At the ML-r²SCAN level, BaSrHgWO6 [F-43m] shows an ionic permittivity of 51. At the ML-r2SCAN+U and HSE06 level, the nickel tantalum oxide NiTaO<sub>4</sub> [C2/m, no. 12] shows an ionic permittivity of 8. According to ML-r²SCAN, BeHfO3 [P-1] has an ionic permittivity of 10. At the ML-r2SCAN+U and HSE06 level, the barium molybdenum oxide Ba<sub>2</sub>MoO<sub>5</sub> [P2<sub>1</sub>2<sub>1</sub>2<sub>1</sub>, no. 19] shows an ionic permittivity of 18. At the ML-r2SCAN+U and PBEsol+U level, Fe<sub>2</sub>Ti<sub>2</sub>Ba<sub>7</sub>Te<sub>2</sub>O<sub>20</sub> [P-1, no. 2] shows an ionic permittivity of 24. At the ML-r²SCAN level, CaGa<sub>2</sub>O<sub>4</sub> (calcium gallate) [Cmc2<sub>1</sub>, no. 36] shows an ionic permittivity of 7. According to ML-r²SCAN, ZnErAsO [P4/nmm, no. 129] has an ionic permittivity of 15. According to ML-r2SCAN+U and HSE06, Cu<sub>2</sub>CoCaRb<sub>6</sub>Ge<sub>9</sub> [P1, no. 1] has an ionic permittivity of 4.2. According to ML-r²SCAN, Cd6Se5S [C2/m] has an ionic permittivity of 21. At the ML-r2SCAN+U and HSE06 level, the lanthanum copper manganese oxide La<sub>2</sub>CuMnO<sub>6</sub> [C2/m, no. 12] shows an ionic permittivity of 19. According to ML-r²SCAN, Na2MgTiS4 [I-4] has an ionic permittivity of 3.3. According to ML-r2SCAN and r2SCAN+rVV10, W<sub>7</sub>Se<sub>6</sub>S<sub>8</sub> [P-62c, no. 190] has an ionic permittivity of 0.10. At the ML-r2SCAN and r2SCAN+rVV10 level, HfSiS<sub>4</sub> [C2/m, no. 12] shows an ionic permittivity of 6. At the ML-r2SCAN and r2SCAN+rVV10 level, Sr<sub>4</sub>B<sub>6</sub>TeMo<sub>3</sub>S<sub>17</sub> [P1, no. 1] shows an ionic permittivity of 4.0. According to ML-r2SCAN and HSE06, HfF<sub>3</sub> (hafnium trifluoride) [P6<sub>3</sub>/mmc, no. 194] has an ionic permittivity of 6. According to ML-r²SCAN, Zn4EuGaO7 [P63/mmc] has an ionic permittivity of 8. According to ML-r²SCAN, Li2AgPaS4 [P2/m] has an ionic permittivity of 20. At the ML-r2SCAN and r2SCAN+rVV10 level, ScLaSb<sub>2</sub>Te<sub>3</sub>Se<sub>3</sub> [Pnma, no. 62] shows an ionic permittivity of 35. According to ML-r2SCAN and HSE06, the magnesium hafnium sulfide Mg<sub>2</sub>HfS<sub>4</sub> [P4<sub>1</sub>22, no. 91] has an ionic permittivity of 8. At the ML-r²SCAN level, GaLaOTe<sub>2</sub> [Pca2<sub>1</sub>, no. 29] shows an ionic permittivity of 9. According to ML-r2SCAN+U and HSE06, Sr9Mn3Cl16O8 [P21/c] has an ionic permittivity of 6. At the ML-r²SCAN level, ReNaSiO<sub>6</sub> [P2<sub>1</sub>, no. 4] shows an ionic permittivity of 3.7. At the ML-r²SCAN level, SrGe(AsO4)2 [C2/m] shows an ionic permittivity of 7. At the ML-r²SCAN level, Rb2Cr2O7 [P-1] shows an ionic permittivity of 3.6. At the ML-r2SCAN and HSE06 level, CoKGe<sub>3</sub>N<sub>6</sub> [I4<sub>1</sub>22, no. 98] shows an ionic permittivity of 6. At the ML-r²SCAN level, La<sub>2</sub>O<sub>3</sub> (lanthanum oxide) [P2<sub>1</sub>/m, no. 11] shows an ionic permittivity of 19. At the ML-r2SCAN and r2SCAN+rVV10 level, MgCl<sub>2</sub> (magnesium chloride) [P4<sub>2</sub>/nmc, no. 137] shows an ionic permittivity of 2.5. At the ML-r2SCAN+U and HSE06 level, the lanthanum iron indium oxide La<sub>2</sub>FeInO<sub>6</sub> [P2<sub>1</sub>/c, no. 14] shows an ionic permittivity of 21. According to ML-r²SCAN, RbP4N7 [Pnma] has an ionic permittivity of 4.4. At the ML-r²SCAN level, Zn<sub>2</sub>SO<sub>3</sub>F<sub>2</sub> [Pnma, no. 62] shows an ionic permittivity of 6. At the ML-r²SCAN level, Y<sub>3</sub>Si<sub>2</sub>O<sub>7</sub>I<sub>3</sub> [P2<sub>1</sub>, no. 4] shows an ionic permittivity of 7. At the ML-r²SCAN level, KAc3Si6CN18 [P1] shows an ionic permittivity of 8.